# ML estimates

Crystal & Space group & Method & Result \\
\hline
copper(001) deposited on Sr-ended orthorhombic perovskite-type strontium hafnate (101) & - & ML-r2SCAN+rVV10 with HSE06 band edges & electron barrier 2.4 eV \\
Ag₁₆In₂Mg₅ & P6₃mc & ML-DFT (r2SCAN) & plasma frequency 5.3 eV \\